1. hexagonal Al₂CoCu₄Ni (P-6m2): ML-r2SCAN unscreened plasma frequency 4.36 eV
2. trigonal Mn₂Co₈CuSe₁₈ (P3m1): ML-r2SCAN unscreened plasma frequency 1.85 eV
3. monoclinic CaMgAu₄ (C2/m): ML-r2SCAN unscreened plasma frequency 5.87 eV
4. hexagonal La₁₅Pb₉ClF₂ (P6₃/mcm): ML-r2SCAN unscreened plasma frequency 1.27 eV